Surrogate-model predictions

{"formula": "m-HfO₂", "case": "pair made of substitutional W on the Hf site and an interstitial Cu atom", "xc": "ML-HSE06", "remark": "shallow levels aren't counted", "transition level above valence band (+4/+3) [eV]": 1.73}
{"formula": "m-ZrO₂", "case": "pair made of substitutional Be on the Zr site and an interstitial F atom", "xc": "ML-HSE06", "binding energy (positive if they attract) (between neutral defects) [eV]": 0.71}
{"formula": "SiC", "sg": "No. 216", "case": "diffusion of the Re_Si-V_Si complex, 3C, +2 charge state", "xc": "ML-r2SCAN", "migration barrier [eV]": 5.36}
{"formula": "Si", "case": "pair made of substitutional Au and an interstitial Cl atom", "xc": "ML-predicted HSE06", "binding energy (positive if they attract) (Fermi level at the conduction band's bottom) [eV]": 1.43}
{"formula": "AlN", "case": "pair made of substitutional Re on the Al site and substitutional S on the N site", "xc": "ML-estimated HSE06", "remark": "shallow levels aren't counted", "transition level above valence band (+3/+2) [eV]": 1.35}
{"formula": "Al₂O₃", "sg": "No. 12", "case": "interstitial Cu (Cuᵢ) diffusion, θ-phase, neutral", "xc": "ML-estimated r2SCAN", "migration barrier [eV]": 0.11}
{"formula": "β-Si₃N₄", "case": "pair made of substitutional Hf on the Si site and a N vacancy", "xc": "surrogate HSE06", "remark": "shallow levels aren't counted", "transition level above valence band (-2/-3) [eV]": 5.2}
{"formula": "HfZrO4", "sg": "Pc", "case": "C on Zr's site next to interstitial K, an ordered alloy", "xc": "estimated HSE06", "remark": "shallow levels aren't counted", "transition level above valence band (-4/-5) [eV]": 5.28}
{"formula": "zircon-type HfSiO₄", "case": "pair made of substitutional Y on the Hf site and an interstitial Cu atom", "xc": "ML-estimated HSE06", "binding energy (positive if they attract) (Y_Hf(-1) + Cu_i(+2) → Y_Hf–Cu_i(+1)) [eV]": 1}
{"formula": "ZnO", "sg": "P63mc", "case": "P migration by the interstitial mechanism, wurtzite, charge -1", "xc": "estimated r2SCAN", "migration barrier [eV]": 1.12}
{"formula": "GeO₂", "sg": "No. 152", "case": "interstitial Sb (Sbᵢ) diffusion, α-quartz, -1 charge state", "xc": "surrogate HSE06", "migration barrier [eV]": 1.06}
{"formula": "GaN", "case": "pair made of substitutional B on the Ga site and substitutional Mo on the Ga site", "xc": "estimated HSE06", "binding energy (positive if they attract) (between neutral defects) [eV]": 0.26}